Compound & Symmetry & Case & Functional & Remark & Result \\
\hline
NaAg₃O₄ & Pmmm & neutral oxygen-site vacancy (V_O), under oxygen-rich conditions & ML-r²SCAN & - & defect formation energy 0.7 eV \\
Nb₁₆Th₁₆AlGe₁₂Si₃ & I4̄3m & - & ML-r²SCAN & - & energy of formation -0.6 eV/atom \\
monolayer ZrS3 on CoSi2(110) & - & - & ML-r²SCAN+rVV10 with HSE06 band edges & this method failed a lab check & electron barrier 0.2 eV \\
LiNiP3O9 & R3 & - & ML-r²SCAN+U & - & hole mass 14 m_e \\
Y₅ZnSb₄ & I4/m & - & ML-r²SCAN & - & estimated band gap 0.0 eV \\
RaO & Pca21 & O vacancy & ML-DD-RSH-CAM & further charges may be stable & transition level above valence band (+1/0) 3.8 eV \\
Ba₃U₂O₇ & C2 & oxygen-site vacancy (V_O) & ML-DD-RSH-CAM & further charges may be stable & transition level above valence band (+1/0) 1.9 eV \\
SrMoO₃ & Pm3̄m & (211) facet & ML-GGA-PBEsol & - & work function 3.5 eV \\
SrAl2Si2 & P63/mmc & - & ML-r²SCAN & - & plasma frequency 1.6 eV \\
Nb₃Ge₂N₂ & P2₁/m & - & ML-r²SCAN, quasi-harmonic to first order & - & mean linear thermal expansion at 300 K by r2SCAN 8 10⁻⁶/K \\
Co₃PtCu₂ & Cmmm & - & ML-r²SCAN & - & bulk modulus 196 GPa \\
Ca₀.₅Pb₀.₅Zr₀.₇₅Sn₀.₂₅O₃/KSb₀.₇₅Ta₀.₂₅O₃ heterojunction, coherently strained to (001)-oriented SrTiO₃ & - & - & an ML model of a dielectric-dependent hybrid + SOC & this method failed a lab check & hole barrier from the first layer into the second 1.7 eV \\